Learned estimates of DFT results for possibly hypothetical materials.

- RbAlV3Cu6O15 (space group R3m): ML-r2SCAN+U ΔH_f -1.7 eV per atom
- CeTa2O7 (space group P212121): ML-r2SCAN+U ΔH_f -3.3 eV per atom